ML estimates for materials that may not exist (not simulated directly).

ML-r²SCAN gives Mg3TiO5 (001) (Pbam) a surface energy of 1.25 J/m². ML-r2SCAN and r2SCAN+rVV10 gives MgBeSe2 (R3m) an electronic permittivity of 4.99. ML-HSE06 predicts that Al10Si2O19 (Cmc21) has an electronic permittivity of 2.57. ML-r²SCAN predicts that Hf2Cu2Ga (P4/mbm) has a formation energy of -0.32 eV per atom. ML-r²SCAN predicts that MgSO2 (10-1) (P-1) has an ionization potential of 5.65 eV. ML-r2SCAN+rVV10 predicts that HgRuBr2F4 (001) (C2/m) (from the bulk band edges) has an ionization potential of 6.80 eV. ML-r2SCAN+rVV10 with HSE06 band edges predicts that a Pd dopant on a Zn site in Mg3ZnSe4 (P-43m) (remark: further charges may be stable) has a transition level above valence band (+1/0) of 0.61 eV. ML-r²SCAN gives an amorphous SiO2/HfO2 stack with a layer of tantalum oxide (remark: a learned potential made the glass; this method failed a lab check; the HfO2 is largely crystalline) a threshold shift of -0.220 V. ML-r²SCAN predicts that amorphous Si39Hf31Al30 oxynitride with 50% N (remark: a learned potential made the glass) has a static dielectric constant of 12.4. ML-r²SCAN gives Hf2WZn (Fm-3m) a bulk modulus of 155 GPa. an ML model of the study of adsorption in HSE06 (starting from r2SCAN's structures) gives rhombohedral LaNiO3 (01-12) an adsorption energy of CO by HSE06 of -1.19 eV. ML-HSE06+SOC predicts that the InAsSb (12.5% Sb)/InAlSb (81.25% In) heterojunction on a (001) InP0.9375Sb0.0625 substrate (remark: this method failed a lab check) has a hole barrier from the first layer into the second of -0.69 eV.